Surrogate-model predictions

ML-predicted HSE06 predicts that the nearest-neighbour pair of Na at an interstitial site and C on the O sublattice in monoclinic HfO2 has a charge-conserving binding energy for C_O(-2) + Na_i(+1) → C_O–Na_i(-1) of 0.81 eV.
surrogate HSE06 predicts that the 1NN complex of a single Au atom replacing Si with an interstitial K atom in silicon has a binding energy associated with Au_Si(-1) + K_i(+1) → Au_Si–K_i(0) of 0.71 eV.
ML-HSE06 gives a complex of substitutional calcium on the indium sublattice and a vacancy on the indium site in bixbyite In2O3 (Ia-3) a Fermi-level-dependent binding energy at the conduction band's bottom of -0.97 eV.
estimated HSE06 predicts that the P_O-N_i pair in monoclinic ZrO2 (P21/c) has a complex binding energy for total charge +8 of -0.33 eV.
ML-predicted HSE06 predicts that the nearest-neighbour pair of a single P atom replacing Si and Cu on the Si sublattice in alpha-quartz SiO2 (P3221) has a binding energy of the complex formed via Cu_Si(-2) + P_Si(+1) → Cu_Si–P_Si(-1) of 2.44 eV.
ML-HSE06 gives the 1NN complex of the Cr_i defect with the Be-on-B substitution in cubic BN an energy gain upon Be_B(-1) + Cr_i(+1) → Be_B–Cr_i(0) of 1.31 eV.
ML-estimated HSE06 gives a complex of molybdenum at a gallium site and titanium replacing a gallium atom in β-Ga2O3 an energy lowering upon pairing, Mo_Ga(+2) + Ti_Ga(+1) → Mo_Ga–Ti_Ga(+3) of -0.69 eV.
ML-predicted HSE06 gives a nearest-neighbor pair of interstitial Na and a Zr_Al substitution in α-Al2O3 a binding energy of the complex formed via Zr_Al(-1) + Na_i(-1) → Zr_Al–Na_i(-2) of 1.48 eV.
ML-estimated HSE06 gives a nearest-neighbor pair of an extra, interstitial sodium atom and a missing beryllium atom in wurtzite BeO a binding energy (positive if they attract) (Fermi level at the valence band's top) of 0.33 eV.
surrogate HSE06 gives La substituting for Ga immediately neighbouring a single Be atom replacing Ga in alpha-GaN a Fermi-level-dependent binding energy at the valence band's top of 1.04 eV.
surrogate HSE06 predicts that a complex of germanium in place of one titanium atom and germanium at a titanium site in tetragonal SrTiO3 has a binding energy (positive if they attract) (Ge_Ti(0) + Ge_Ti(0) → Ge_Ti–Ge_Ti(0)) of -0.1 eV.
surrogate HSE06 gives O at an interstitial site as a nearest neighbour of Ti substituting for Y in cubic Y2O3 (Ia-3) a binding energy (positive if they attract) (Fermi level at mid-gap) of 0.96 eV.